Output of a DFT surrogate for possibly hypothetical materials (not calculations)

Formula; Space group; System; Theory; Remark; Result
amorphous W oxynitride with 76% N; -; -; ML-r2SCAN+rVV10; a learned potential made the glass; Young's modulus 134 GPa
amorphous SiO2/HfO2 gate stack with 75% Zr–25% Pm oxide dipole layer; -; -; ML-r2SCAN meta-GGA; "a learned potential made the glass; this method failed a lab check; the HfO2 is largely crystalline"; threshold shift -0.211 V
amorphous Te0.6Ta0.34Ti0.06O2.17; -; -; ML-r2SCAN+rVV10; a learned potential made the glass; density 6.14 g/cm³
SrSnO3/BaSn0.25Ti0.75O3 heterostructure, strained to BaSn0.5Ti0.5O3 (001); -; -; an ML model of a dielectric-dependent hybrid + spin-orbit coupling; this method failed a lab check; electron barrier from the first layer into the second -0.19 eV
amorphous Co69Si21Ge10 oxide; -; -; ML-r2SCAN with HSE06's shift; "a learned potential made the glass; this method failed a lab check"; estimated Tauc gap 4.03 eV
FeBi7S10O2; P31m, No. 157; -; ML-r2SCAN and r2SCAN+rVV10; -; electronic permittivity 10.9
La4Ti5Zn3N12; P3m1, No. 156; -; ML-r2SCAN meta-GGA; -; mean lattice thermal conductivity with one isotope of each element at 300 K by the Boltzmann equation in r2SCAN 2.92 W/(m K)
CaCd2F6(010); P-1, No. 2; from the bulk band edges; ML-HSE06 hybrid DFT; -; ionization potential 9.52 eV
rhombohedral Al2O3 (01-12) with a ZrSi2-type HfGe2 (010) overlayer; -; -; ML-r2SCAN+rVV10; this method failed a lab check; work of separation 1.56 J/m²
Rb2Eu2H3Cl3; P1, No. 1; -; ML-HSE06 hybrid DFT; -; estimated band gap 2.47 eV
amorphous Si0.06Sb0.16Te0.19S0.59; -; -; ML-HSE06 hybrid DFT; a learned potential made the glass; estimated gap without tail states 1.79 eV
Pt(111) on Na2O(110) (antifluorite structure); -; -; ML-r2SCAN+rVV10; this method failed a lab check; work of separation 1.37 J/m²
CdGeNP; I212121; -; ML-HSE06 hybrid DFT; -; estimated band gap 1.42 eV
Co3Ta/a-HfSiO4; -; -; ML-r2SCAN meta-GGA; "a learned potential made the glass; this method failed a lab check"; effective work function 4.34 eV
Zr in the Ta matrix (T = 900 K); -; -; ML-r2SCAN meta-GGA; -; free energy of segregation to grain boundaries -0.51 eV
Y8Mn2Al2Ga3; P1; -; ML-r2SCAN meta-GGA; -; plasma frequency 1.42 eV